Neural-network predictions for real and hypothetical materials (not simulated directly)

crystal, symmetry, case, method, remark, result
a-La53N47, -, -, ML-r²SCAN, a learned potential made the glass, density 6.36 g/cm³
amorphous As28Sb25Se47, -, -, ML-r2SCAN+rVV10, a learned potential made the glass, Young's modulus 19.0 GPa
cubic LiCoO2, Fd-3m, -, ML-r²SCAN, -, electronic permittivity by r2SCAN 5.86
a-GeO1.71N0.19/4H-SiC gate stack, -, -, ML-r2SCAN with hybrid band edges, a learned potential made the glass; this method failed a lab check, electron barrier -0.15 eV
Ru alloyed with Al (T = 500 K), -, -, ML-r²SCAN, -, free energy of segregation to grain boundaries -0.37 eV
cyclotriborazane (B3N3H12), -, -, ML-r2SCAN+rVV10, -, energy of formation -0.35 eV per atom
"amorphous SiO2/HfO2 with a mixed-oxide dipole layer (75% Nb, 25% Cs)", -, -, ML-r²SCAN, a learned potential made the glass; this method failed a lab check; the HfO2 is largely crystalline, threshold shift -0.782 V
"junction between MgSSe (Se content 56.25%) and MgSe, strained to Al0.9375Ga0.0625As0.3125P0.6875 (001)", -, -, ML-HSE06 + spin-orbit coupling, this method failed a lab check, electron barrier from the first layer into the second -0.08 eV
a-Ta0.36Hf0.33Ti0.17Ge0.14O2.18, -, -, ML-r2SCAN+rVV10, a learned potential made the glass, density 7.13 g/cm³
Cu, Fm-3m, dilute Si solute, ML-r²SCAN, -, heat of solution from its element -0.22 eV
orthorhombic TmB3O6, Ibam, -, ML-HSE, without LO-TO splitting, top optical phonon 1433 cm⁻¹
monoclinic AcVOSe2, C2/m, "point defect Va_O^0, oxygen chemical potential at its upper limit", ML-r²SCAN, -, defect formation energy 5.55 eV
monoclinic CsSb2TbSe4, P2/m, -, ML-r2SCAN+rVV10, -, bulk modulus 36.9 GPa
tetragonal CaCuGe4O10, P4/ncc, (001) surface, ML-r²SCAN, -, surface energy 0.81 J/m²
YAuZn, Amm2, (100) surface, ML-r²SCAN, -, surface energy 1.25 J/m²
hexagonal Ti6Al2Ge, P-62m, -, ML-r²SCAN, -, energy of formation -0.40 eV per atom